Rh (111)/SiC (112̄0) (4H structure) interface; ML-r2SCAN+rVV10 (remark: this method failed a lab check); wetting angle θ: 66 degrees
Au₃Ir₂FeLa₆Ca₃ (#63); ML-r2SCAN meta-GGA; cell volume per atom: 29.0 Å^3/atom